A fitted model's guesses for possibly hypothetical materials (not calculations).

Tl2PtI6 in Fm-3m by ML-r2SCAN+rVV10 and r2SCAN → intensity of the strongest infrared line 179 km/mol